Learned estimates of DFT results for real and hypothetical materials.

With ML-r²SCAN+rVV10, we obtain for Pd7Se4(010) grown on YCuS2(100), coincidence cell 2 (remark: this method failed a lab check) an interface separation energy of 1.18 J m-2. With ML-r²SCAN, we obtain for a-SiO2/a-HfO2 (oxide layer: 75% In + 25% Ta) (remark: a learned potential made the glass; this method failed a lab check; the HfO2 is largely crystalline) a ΔVth of -0.116 V. Calculations on a-Si26.2Hf5B4.7O53.2N10.9 with ML-r²SCAN (remark: a learned potential made the glass) yield a static dielectric constant of 5.68. Calculations on Au(111) on Ti2N(110) (anti-rutile structure) with ML-r²SCAN+rVV10 (remark: this method failed a lab check) yield a work of interfacial separation per unit area of 3.36 J m-2. Calculations on a (133)-oriented surface of lanthanum cuprate (La2CuO4) in Cmce (from the bulk band edges) with ML-r²SCAN+U yield an ionization potential (IP) of 4.76 eV. Calculations on Sr2Ca3PbBr12 in R-3m with ML-HSE06 yield a predicted electronic band gap of 4.93 eV. Calculations on a (110)-oriented Ba6Mg5Ag surface in Cmmm with ML-r²SCAN yield a specific surface energy of 0.46 J m-2. Calculations on the Ru-terminated RuSi(111)–Ru(0001) interface with ML-r²SCAN+rVV10 (remark: this method failed a lab check) yield a work of interfacial separation per unit area of 4.26 J m-2. Calculations on C5H9NO3S in P-1 with ML-r²SCAN (remark: without LO-TO splitting) yield an ω_max(Γ) of 3325 cm-1. With ML-r²SCAN, we obtain for RbAl2Ge2 in I4/mmm (remark: without LO-TO splitting) an ω_max(Γ) of 329 cm-1. With ML-r²SCAN, we obtain for a-GeAsTe (atomic ratio Ge:As:Te = 35:36:29) (remark: a learned potential made the glass) a static dielectric constant of 23.6. Calculations on YRh2B2C in I4/mmm with ML-r²SCAN yield a resistivity ρ at 300 K of 17.9 μΩ cm.